Estimated by a model fitted to DFT

{"formula": "PtAs₂(110) (Pa3̄) on top of SrZrO₃(001) (Pnma)", "xc": "ML-r2SCAN+rVV10", "ideal work of separation [J/m^2]": 1.24}
{"formula": "P6/mmm BaAg5(0001) on P-6m2 GaSe(0001)", "xc": "ML-r2SCAN+rVV10", "remark": "this method failed a lab check: work of separation", "ideal work of separation [J/m^2]": 0.57}
{"formula": "CaPtO₃(110) (Cmcm) on top of PbF₂(110) (Fm3̄m)", "xc": "ML-r2SCAN+rVV10", "ideal work of separation [J/m^2]": 1.25}
{"formula": "TaP(103) (I4₁md) on top of NaErS₂(101̄4) (R3̄m)", "xc": "ML-r2SCAN+rVV10", "remark": "this method failed a lab check: work of separation", "ideal work of separation [J/m^2]": 0.61}
{"formula": "NbN(100) (Fm3̄m) on top of K₂S(110) (Fm3̄m)", "xc": "ML-r2SCAN+rVV10", "remark": "this method failed a lab check: work of separation", "ideal work of separation [J/m^2]": 0.62}
{"formula": "Pnnm PtGe2(010) on I41/a BaMoO4(001)", "xc": "ML-r2SCAN+rVV10", "remark": "this method failed a lab check: work of separation", "ideal work of separation [J/m^2]": 0.47}
{"formula": "ZnTe(111)A (F4̄3m) on top of La₂GeI₂(0001) (R3̄m)", "xc": "ML-r2SCAN+rVV10", "ideal work of separation [J/m^2]": 0.22}
{"formula": "LaOCl(001) (P4/nmm) on top of BaZrN₂(001) (P4/nmm)", "xc": "ML-r2SCAN+rVV10", "ideal work of separation [J/m^2]": 0.48}
{"formula": "CdAs₂O₆(101̄2) (P3̄1m) on top of HfO₂(001) (Pbca)", "xc": "ML-r2SCAN+rVV10", "ideal work of separation [J/m^2]": 1.4}
{"formula": "PtSe₂(0001) (P3̄m1) on top of TaRu(111) (P4/mmm)", "xc": "ML-r2SCAN+rVV10", "ideal work of separation [J/m^2]": 2.04}
{"formula": "Zn(0001)/Nb-terminated Nb₂AlC(0001) (211 MAX type) interface", "xc": "ML-r2SCAN+rVV10", "remark": "this method has passed no lab check, and failed one on pairs that react", "ideal work of separation [J/m^2]": 3.43}
{"formula": "Li(110)/O-terminated PtCoO₂(011̄1) (delafossite type) interface", "xc": "ML-r2SCAN+rVV10", "remark": "this method has passed no lab check, and failed one on pairs that react", "ideal work of separation [J/m^2]": 3.47}
{"formula": "LaZn₅(0001) (P6/mmm) on top of Sr₃SiO₅(110) (P4/ncc)", "xc": "ML-r2SCAN+rVV10", "remark": "this method failed a lab check: work of separation", "ideal work of separation [J/m^2]": 1.3}
{"formula": "Im-3m K(111) on P63/mmc Tc(0001)", "xc": "ML-r2SCAN+rVV10", "ideal work of separation [J/m^2]": 1.19}
{"formula": "TbMg(110) (Pm3̄m) on top of Y₂BiO₂(103) (I4/mmm)", "xc": "ML-r2SCAN+rVV10", "ideal work of separation [J/m^2]": 1.62}
{"formula": "Fm-3m CoSi2(111) on I4/mmm Sr2TiO4(001)", "xc": "ML-r2SCAN+rVV10", "remark": "this method failed a lab check: work of separation", "ideal work of separation [J/m^2]": 1.1}
{"formula": "Tl(0001)/Nb₂O₅(110) (B-type pentoxide type) interface", "xc": "ML-r2SCAN+rVV10", "remark": "this method failed a lab check: a work of adhesion's change between two substrates", "ideal work of separation [J/m^2]": 0.63}
{"formula": "AlInAs₂(001) (P4̄m2) [zincblende (100)] on top of ZnGa₂Te₄(100) (I4̄)", "xc": "ML-r2SCAN+rVV10", "ideal work of separation [J/m^2]": 0.43}
{"formula": "RuAl(111) (Pm3̄m) on top of Ti₃Al(0001) (P6₃/mmc)", "xc": "ML-r2SCAN+rVV10", "ideal work of separation [J/m^2]": 5.22}
{"formula": "CdSnAs₂(100) (I4̄2d) on top of TlSe(211) (I4/mcm)", "xc": "ML-r2SCAN+rVV10", "ideal work of separation [J/m^2]": 0.56}
{"formula": "MoS₂(0001) (R3m) on top of TiO₂(112) (I4₁/amd)", "xc": "ML-r2SCAN+rVV10", "ideal work of separation [J/m^2]": 0.28}
{"formula": "Fm-3m Pt(111) on P42/mnm TaO2(101)", "xc": "ML-r2SCAN+rVV10", "ideal work of separation [J/m^2]": 3.7}
{"formula": "BeF₂(011̄1) (P3₁21) on top of Na₂S(110) (Fm3̄m)", "xc": "ML-r2SCAN+rVV10", "ideal work of separation [J/m^2]": 1.33}
{"formula": "Cr₃C₂(001) (Pnma) on top of Ca₃WO₆(101̄) (P2₁/c)", "xc": "ML-r2SCAN+rVV10", "remark": "this method failed a lab check: work of separation", "ideal work of separation [J/m^2]": 1.98}